ML-r2SCAN gives Nb1 Si2 Ti2 in P4/mbm a lowest plasmon frequency of 19.4 eV. ML-r2SCAN predicts that Ta2Ru4CuGe in C2/m has a lowest plasmon frequency of 19.5 eV. ML-r2SCAN gives Ba1 Pd3 in P63/mmc a lowest plasmon frequency of 7.7 eV. ML-r2SCAN gives Al1 Co1 La1 Ni1 Sn1 in I-42m a lowest plasmon frequency of 13.7 eV.